Ac2SeO6 [Fm-3m] was studied in ML-r2SCAN+SOC, where its α (VB spin splitting) equals 0.0000 eV Å.
Within ML-r2SCAN, Cu$_2$HfBa$_6$ [P-1, triclinic] is found to have a density of 4.61 g/cm^3.
SrTe(PO$_4$)$_2$ [C2/m, monoclinic] was studied in ML-r2SCAN+U shifted to the HSE06 gap, where its long-wavelength refractive index equals 1.86.
Tl$_3$Se$_4$ [P6$_3$/m, hexagonal] was studied in ML-r2SCAN, where its mean phonon frequency equals 90 cm^-1.